Output of a DFT surrogate for known or invented materials (not first-principles results)

AlMnS₄Sc [Imma, orthorhombic] by ML-DFT-r2SCAN (remark: without LO-TO splitting) -> highest-frequency Γ mode without LO–TO splitting 421 cm⁻¹
BrN₃Pa₂ [P2/c, monoclinic] by ML-r2SCAN+rVV10 (remark: without LO-TO splitting) -> highest-frequency Γ mode without LO–TO splitting 740 cm⁻¹
Sr2TiMn2V4O11 [I4/m] by ML-r2SCAN+U (remark: without LO-TO splitting) -> highest-frequency Γ mode without LO–TO splitting 702 cm⁻¹
BaRaCl4O16 [Fddd] by ML-DFT-r2SCAN (remark: without LO-TO splitting) -> highest-frequency Γ mode without LO–TO splitting 1219 cm⁻¹
Br₂Ca₂Cd₂GeI₂ [C2/m, monoclinic] by ML-r2SCAN+rVV10 (remark: without LO-TO splitting) -> highest-frequency Γ mode without LO–TO splitting 245 cm⁻¹
CaMg14TiO16 [P4/mmm] by ML-r2SCAN+U (remark: without LO-TO splitting) -> highest-frequency Γ mode without LO–TO splitting 664 cm⁻¹
CdHI [P4/nmm, tetragonal] by ML-r2SCAN+rVV10 (remark: without LO-TO splitting) -> highest-frequency Γ mode without LO–TO splitting 1851 cm⁻¹
Ag₄Ba₃CuO₁₆V₄ [Pnma, orthorhombic] by ML-DFT-r2SCAN (remark: without LO-TO splitting) -> highest-frequency Γ mode without LO–TO splitting 913 cm⁻¹